Estimates for ideal, clean interfaces

With ML-r2SCAN+rVV10, we obtain for orthorhombic Ag2GeS3 (100) on top of trigonal Hf2N2S (0001) a work of separation (WoS) of 0.48 J m-2.
Calculations on tetragonal MnIr (112) on top of orthorhombic TaNi3 (001) with ML-r2SCAN+rVV10 yield a work of separation (WoS) of 4.3 J m-2.
Calculations on rock-salt KH (100) on top of rhombohedral Sr3P2O8 (0001) with ML-r2SCAN+rVV10 yield a work of separation (WoS) of 0.46 J m-2.
Calculations on tetragonal ScPO4 (100) on top of orthorhombic SrZnO2 (001) with ML-r2SCAN+rVV10 yield a work of separation (WoS) of 1.97 J m-2.
With ML-r2SCAN+rVV10, we obtain for tetragonal BaNb4O6 (100) on top of L21 Co2FeAl (100) a work of separation (WoS) of 4.54 J m-2.
With ML-r2SCAN+rVV10, we obtain for monoclinic Nb6C5 (11-1) on top of orthorhombic Na2PtO2 (011) (remark: this method failed a lab check: work of separation) a work of separation (WoS) of 2.37 J m-2.
With ML-r2SCAN+rVV10, we obtain for cubic ScAl3 (110) on top of cubic HfO2 (110) (remark: this method failed a lab check: work of separation) a work of separation (WoS) of 1.73 J m-2.
With ML-r2SCAN+rVV10, we obtain for trigonal ZrS2 (0001) on top of orthorhombic PtF4 (110) a work of separation (WoS) of 0.23 J m-2.
Calculations on cubic CuCl (110) on top of cubic CdS (110) with ML-r2SCAN+rVV10 yield a work of separation (WoS) of 0.41 J m-2.
With ML-r2SCAN+rVV10, we obtain for the Ta2C (01−11)–Al (001) interface (remark: this method has passed no lab check, and failed one on pairs that react) an interfacial cleavage energy of 3.08 J m-2.
Calculations on hexagonal HfB2 (11-20) on top of monoclinic HfO2 (10-1) with ML-r2SCAN+rVV10 (remark: this method failed a lab check: work of separation) yield a work of separation (WoS) of 2.94 J m-2.
Calculations on rock-salt PaN (100) on top of tetragonal GeO2 (100) with ML-r2SCAN+rVV10 (remark: this method failed a lab check: work of separation) yield a work of separation (WoS) of 2.74 J m-2.
Calculations on α-BiTaO4 (100) on top of spinel ZnRh2O4 (111) with ML-r2SCAN+rVV10 yield a work of separation (WoS) of 1.75 J m-2.
With ML-r2SCAN+rVV10, we obtain for cubic Mo3Si (110) on top of delafossite PtCoO2 (01-12) a work of separation (WoS) of 3.24 J m-2.
With ML-r2SCAN+rVV10, we obtain for tetragonal AcOBr (001) on top of trigonal BaMg2P2 (10-11) a work of separation (WoS) of 0.23 J m-2.
Calculations on cubic RuAl (100) on top of orthorhombic KO (010) with ML-r2SCAN+rVV10 (remark: this method failed a lab check: work of separation) yield a work of separation (WoS) of 1.43 J m-2.